Properties predicted by machine learning

1. rhombohedral ZnInPTe (R3m, no. 160), V(In) center: ML-r2SCAN+rVV10 with HSE06 band edges (remark: further charges may be stable) charge-state transition level (0/+1) referenced to the VBM 0.60 eV
2. tetragonal Ag₂BeSiSe₄ (I4̄, no. 82), Al(Be) center: ML-DD-RSH-CAM (remark: further charges may be stable) charge-state transition level (0/+1) referenced to the VBM 2.86 eV
3. InPN2 (Pmc21), N on P's site: ML-r2SCAN with HSE06 band edges (remark: further charges may be stable) charge-state transition level (0/+1) referenced to the VBM 0.20 eV
4. tetragonal zirconium silicate (I4₁/a, no. 88), Cl(O) center: ML-HSE (remark: further charges may be stable) charge-state transition level (0/+1) referenced to the VBM 5.10 eV